Learned estimates of DFT results:

## CdAl4As4S in R3m
ML-r2SCAN results
effective LO phonon energy ħω_LO: 41 meV

## Rb3CaCl5 in Pnma
ML-r²SCAN+rVV10 and r²SCAN results
effective LO phonon energy ħω_LO: 22 meV

## MgScNH2 in P3m1
ML-r2SCAN results
effective LO phonon energy ħω_LO: 91 meV

## BaMg2P2 in P-3m1
ML-r²SCAN+rVV10 and r²SCAN results
effective LO phonon energy ħω_LO: 36 meV

## YAgSSe in P21
ML-r²SCAN+rVV10 and r²SCAN results
effective LO phonon energy ħω_LO: 30 meV

## CdS2 in I4/mcm
ML-r²SCAN+rVV10 and r²SCAN results
effective LO phonon energy ħω_LO: 24 meV

## InCoS3 in Cmc2_1
ML-r²SCAN+rVV10 and r²SCAN results
effective LO phonon energy ħω_LO: 30 meV

## Ge3O3N2 in Cmc21
ML-r2SCAN results
effective LO phonon energy ħω_LO: 75 meV

## Y6Al2SnS14 in P3
ML-r2SCAN results
effective LO phonon energy ħω_LO: 35 meV

## Cu2CdSnO2S2 in Fmm2
ML-r²SCAN+rVV10 and r²SCAN results
effective LO phonon energy ħω_LO: 35 meV

## BaSiSe3 in C2/c
ML-r²SCAN+rVV10 and r²SCAN results
effective LO phonon energy ħω_LO: 18 meV

## Ge3HfO8 in P3_221
ML-r2SCAN results
effective LO phonon energy ħω_LO: 65 meV

## GaAgGeW2S9 in I-4
ML-r²SCAN+rVV10 and r²SCAN results
effective LO phonon energy ħω_LO: 31 meV

## RaSr3O4 in Pm-3m
ML-r2SCAN results
effective LO phonon energy ħω_LO: 50 meV

## CsLaS2 in R-3m
ML-r²SCAN+rVV10 and r²SCAN results
effective LO phonon energy ħω_LO: 33 meV

## CaPdF4 in R3m
ML-r2SCAN results
effective LO phonon energy ħω_LO: 48 meV

## AGS (AgGaS2) in I-42d
ML-r2SCAN results
effective LO phonon energy ħω_LO: 37 meV

## La3Au3Sb4 in I-43d
ML-r²SCAN+rVV10 and r²SCAN results
effective LO phonon energy ħω_LO: 14 meV

## Li2CdSiSe2S2 in C2
ML-r2SCAN results
effective LO phonon energy ħω_LO: 36 meV

## β-hafnium oxyphosphate
ML-r2SCAN results
effective LO phonon energy ħω_LO: 75 meV

## Sr2OSe in Pmn21
ML-r²SCAN+rVV10 and r²SCAN results
effective LO phonon energy ħω_LO: 36 meV

## CaMnSnO4 in Ima2
ML-r2SCAN results
effective LO phonon energy ħω_LO: 61 meV

## CaNH in Pnma
ML-r2SCAN results
effective LO phonon energy ħω_LO: 60 meV

## LiDyO2 in P2_1/c
ML-r2SCAN results
effective LO phonon energy ħω_LO: 71 meV